# Surrogate-model predictions for possibly hypothetical materials

With ML-DD-RSH-CAM, we obtain for a substitutional lithium impurity at the magnesium site in Mg<sub>3</sub>Te<sub>2</sub>Se (#9) (remark: further charges may be stable) a transition level above valence band (0/-1) of 0.90 eV.
Calculations on the (100) surface of BrOF3 (P212121) (from the bulk band edges) with ML-HSE yield an ionization energy of 9.35 eV.